A fitted model's guesses for real and hypothetical materials (not first-principles results)

Calculations on MgZnBe2Se4 in Pmn21 with ML-DFT (r2SCAN) yield an E<sub>form</sub> of -1.0 eV/atom.

Calculations on Cl6 Cs2 Nb1 in I4/mmm with ML-r²SCAN+rVV10 yield an E<sub>form</sub> of -2.0 eV/atom.

Calculations on the interface of InP<sub>0.375</sub>As<sub>0.625</sub> with Zn<sub>0.5</sub>Cd<sub>0.5</sub>S<sub>0.125</sub>Se<sub>0.4375</sub>Te<sub>0.4375</sub>, pseudomorphic on GaSb(001) with ML-HSE06 with spin–orbit coupling (remark: this method failed a lab check) yield a band offset VBM(first layer) − VBM(second layer) of 0.3 eV.

With ML-r²SCAN+rVV10, we obtain for Pnnm PtGe2(010) on P-3m1 PtTe2(0001) (remark: this method failed a lab check) a W<sub>sep</sub> of 0.9 J/m².

Calculations on K1 S1 Ta1 Te1(010) surface in Pc (from the bulk band edges) with ML-hybrid DFT (HSE06) yield a VBM depth below vacuum of 3.1 eV.

With ML-r²SCAN, from the Fermi surface, we obtain for Au2 Mn14 Ti1 W1 Zr12 in I4/mmm an average plasma frequency ω<sub>p</sub> of 2.3 eV.

With ML-DFT (r2SCAN), we obtain for I3 La4 N1 S3 in P6<sub>3</sub>mc (at 300 K) a κ<sub>lat</sub> without phonon-isotope scattering of 0.7 W/m-K.

Calculations on interstitial Te (Te<sub>i</sub>) in Ag2 F6 Te1 in P4<sub>2</sub>/mnm with ML-hybrid DFT (HSE06) (remark: further charges may be stable) yield an acceptor level (0/1-) above E<sub>v</sub> of 2.4 eV.

With ML-r²SCAN+rVV10 with HSE06 band edges, we obtain for P63/mmc Hf(10-10) on Immm Rb2PtS2(011) (remark: this method failed a lab check) an n-type Schottky barrier of 0.4 eV.

Calculations on MgGa<sub>2</sub>S<sub>4</sub> (magnesium thiogallate) in Fd-3m (at 300 K) with ML-DFT (r2SCAN) yield a κ<sub>lat</sub> without phonon-isotope scattering of 5 W/m-K.

Calculations on Gd1 Rh1 Te1 in Pnma with ML-DFT (r2SCAN) yield a K<sub>0</sub> of 101 GPa.

With ML-DFT (r2SCAN), we obtain for a dilute solid solution of arsenic in Ca (calcium) in Fm-3m an enthalpy of solution from the pure element of -2.3 eV.

With ML-hybrid DFT (HSE06), we obtain for Mg1 Na2 O4 Si1 in Pna2<sub>1</sub> an estimated E<sub>g</sub> of 5.6 eV.

Calculations on O vacancy in Rb4PbO4 in P2/m with ML-hybrid DFT (HSE06) (remark: further charges may be stable) yield a donor level (1+/0) above E<sub>v</sub> of 1.5 eV.

Calculations on InY4Rh5 in P4/mmm with ML-DFT (r2SCAN) yield a shear modulus μ of 39 GPa.

Calculations on Ga1 Mn2 O10 V2 in P-1 with ML-r²SCAN+U yield a conduction-band effective mass of 5 m0.

With ML-DFT (r2SCAN), we obtain for the neutral Ca vacancy (V<sub>Ca</sub>) in Ca7 Cu1 Mg2 Pd10 in P4/mmm (Ca-rich) a formation energy E<sub>f</sub> of 2.2 eV.

Calculations on Ag1 Au7 Ba4 P12 Sr1 in I4mm with ML-DFT (r2SCAN) yield an E<sub>form</sub> of -0.7 eV/atom.

With ML-DFT (r2SCAN), we obtain for Fe<sub>3</sub>Zr on HfSiO<sub>4</sub> (remark: a learned potential made the glass; this method failed a lab check) an EWF of 4.0 eV.

Calculations on the interface of Al<sub>0.75</sub>In<sub>0.25</sub>N with Ga<sub>0.9375</sub>Al<sub>0.0625</sub>N, pseudomorphic on GaN(0001) with ML-HSE06 with spin–orbit coupling (remark: this method failed a lab check) yield a band offset CBM(second layer) − CBM(first layer) of 0.0 eV.

With ML-r²SCAN+rVV10 with HSE06 band edges, we obtain for cubic ZnSe (100) with a tetragonal SrMoO<sub>4</sub> (001) overlayer a band offset VBM(film) − VBM(substrate) of -3.4 eV.

Calculations on K2Pt2V2OS7 in P21 with ML-r²SCAN+rVV10 yield a shear modulus μ of 9 GPa.

With ML-r²SCAN+rVV10, we obtain for the trigonal Si<sub>3</sub>N<sub>4</sub> (10-10)/tetragonal ZrSiO<sub>4</sub> (110) interface (remark: this method failed a lab check) a W<sub>sep</sub> of 2.0 J/m².

Calculations on Pb (111) on α-silicon nitride-structured Si<sub>3</sub>N<sub>4</sub> (10−10) with ML-r²SCAN+rVV10 with HSE06 band edges yield an n-type Schottky barrier of 4.1 eV.